{"formula": "TiIr on c-BN(110)", "xc": "ML-r²SCAN with HSE06 band edges", "remark": "this method failed a lab check", "electron barrier [eV]": 3.21}
{"formula": "TaAl3 on F-terminated diamond(110)", "xc": "ML-r²SCAN with HSE06 band edges", "remark": "this method failed a lab check", "electron barrier [eV]": 1.13}